Rough figures, taken from calculations and perturbed at random

Crystal; Space group; Case; Theory; Remark; Result
monoclinic ZrO2; P21/c; complex of silicon on the zirconium site and interstitial oxygen; approximate HSE06; -; complex binding energy, Si_Zr(0) + O_i(+1) → Si_Zr–O_i(+1) 0.88 eV
monoclinic HfO2; -; substitutional Ba on the Hf sublattice paired with Nb at a Hf site; approximate HSE06; -; binding energy (positive if they attract) (Fermi level at the conduction band's bottom) -0.56 eV
diamond cubic Si; Fd-3m; Te on Si's site next to interstitial C; approximate HSE06; the host may rearrange around Te_Si–C_i(0); pair binding energy at total charge 0 1.5 eV